Output of a DFT surrogate for known or invented materials:

We ran ML-r2SCAN+rVV10 on Fr6KRb2Sb3F18 [P21/c] and found that its cohesion energy calculated with SO coupling is 3.88 eV/atom.
When SrIrGa6 [P4/mmm, #123] is calculated with ML-r2SCAN, the cohesion energy calculated with SO coupling is 3.56 eV/atom.
We ran ML-r2SCAN on ZrFe4P12 [P-3m1, #164] and found that its cohesion energy calculated with SO coupling is 4.27 eV/atom.
When Ca3TeS2 [P-3m1] is calculated with ML-r2SCAN+rVV10, the cohesion energy calculated with SO coupling is 4.75 eV/atom.
When TlPbTiTaS6 [P2_1, #4] is calculated with ML-r2SCAN, the cohesion energy calculated with SO coupling is 4.37 eV/atom.
When ScPdSn2 [Cmcm, #63] is calculated with ML-r2SCAN, the cohesion energy calculated with SO coupling is 4.09 eV/atom.
We ran ML-r2SCAN+rVV10 on Na2TlLaI6 [R3, #146] and found that its cohesion energy calculated with SO coupling is 2.88 eV/atom.
When ZrSc3Ir12 [P4/mmm, #123] is calculated with ML-r2SCAN, the cohesion energy calculated with SO coupling is 6.60 eV/atom.
When Y8Ga2Sb [C2/m, #12] is calculated with ML-r2SCAN, the cohesion energy calculated with SO coupling is 4.19 eV/atom.
When YNbGaCuPd6 [P-3m1, #164] is calculated with ML-r2SCAN, the cohesion energy calculated with SO coupling is 4.74 eV/atom.
When TbIn2SnSe4 [P2/m, #10] is calculated with ML-r2SCAN+rVV10, the cohesion energy calculated with SO coupling is 3.85 eV/atom.
When KNa7TeI12 [P-31c, #163] is calculated with ML-r2SCAN+rVV10, the cohesion energy calculated with SO coupling is 2.34 eV/atom.
We ran ML-r2SCAN+rVV10 on BaPb2I6 [P4_2/mnm, #136] and found that its cohesion energy calculated with SO coupling is 2.58 eV/atom.
When ZrPt6Ni [P4/mmm, #123] is calculated with ML-r2SCAN, the cohesion energy calculated with SO coupling is 5.71 eV/atom.
We ran ML-r2SCAN on calcium diiodide [C2/m, #12] and found that its cohesion energy calculated with SO coupling is 3.21 eV/atom.
When Mn6ZnO [Amm2] is calculated with ML-r2SCAN, the cohesion energy calculated with SO coupling is 3.45 eV/atom.
When InTlGeTe5 [P1, #1] is calculated with ML-r2SCAN+rVV10, the cohesion energy calculated with SO coupling is 2.61 eV/atom.
When VPd12Bi3 [P4/mmm, #123] is calculated with ML-r2SCAN, the cohesion energy calculated with SO coupling is 3.91 eV/atom.
When SrCa4Au2 [P2_1/m, #11] is calculated with ML-r2SCAN, the cohesion energy calculated with SO coupling is 2.98 eV/atom.
When Cs3K2CuNi2 [R-3m] is calculated with ML-r2SCAN+rVV10, the cohesion energy calculated with SO coupling is 2.14 eV/atom.
When CdTa2F12 [P-1, #2] is calculated with ML-r2SCAN+rVV10, the cohesion energy calculated with SO coupling is 5.15 eV/atom.
When Ti2TaPt5 [Ibam] is calculated with ML-r2SCAN, the cohesion energy calculated with SO coupling is 6.22 eV/atom.
We ran ML-r2SCAN on YHf2Ni9 [R-3m, #166] and found that its cohesion energy calculated with SO coupling is 5.18 eV/atom.
When SbTe [P-3m1, #164] is calculated with ML-r2SCAN+rVV10, the cohesion energy calculated with SO coupling is 2.55 eV/atom.
When Sc3Pt2Ag3 [P-62m, #189] is calculated with ML-r2SCAN, the cohesion energy calculated with SO coupling is 4.59 eV/atom.
When RbNbOI4 [C2, #5] is calculated with ML-r2SCAN+rVV10, the cohesion energy calculated with SO coupling is 3.52 eV/atom.
We ran ML-r2SCAN on Mg3Ru2ScSn3 [I-42m, #121] and found that its cohesion energy calculated with SO coupling is 3.65 eV/atom.
When TlLaGeSe4 [P2_1, #4] is calculated with ML-r2SCAN+rVV10, the cohesion energy calculated with SO coupling is 3.99 eV/atom.
When Ca2Pt4GeAs3 [P-4m2, #115] is calculated with ML-r2SCAN, the cohesion energy calculated with SO coupling is 4.49 eV/atom.
When Nb2Ni5Pt2 [C2/m] is calculated with ML-r2SCAN, the cohesion energy calculated with SO coupling is 5.47 eV/atom.
We ran ML-r2SCAN+rVV10 on Cs22K9TaTe4S28 [Pmm2, #25] and found that its cohesion energy calculated with SO coupling is 3.11 eV/atom.
When Rh7Co [R-3m, #166] is calculated with ML-r2SCAN, the cohesion energy calculated with SO coupling is 5.18 eV/atom.